Machine-learning estimates, not calculations

crystal; method; remark; work of separation [J/m^2]
YIr2(100) (Fd-3m)/Ti3AlC2(0001) (P63/mmc) interface; ML-estimated r2SCAN+rVV10; -; 4.58
Fm-3m BaF2(111) on P-62m CaAgAs(0001); ML-estimated r2SCAN+rVV10; -; 0.57
K(110)/CoSi(110) (FeSi structure); ML-estimated r2SCAN+rVV10; this method has passed no lab check, and failed one on pairs that react; 1.3
Fe3Al(100) (Fm-3m)/CrSb(10-10) (P63/mmc) interface; ML-estimated r2SCAN+rVV10; -; 3.23